Crystal	Space group	Functional	max. phonon frequency [1/cm]
Sr2CoAuN	P4/mmm	ML-r²SCAN	631
LiTl3F6	#225	ML-r²SCAN	479
RbC10	#204	ML-r²SCAN	1540
HgInGaSe4	#82	ML-r²SCAN+rVV10	261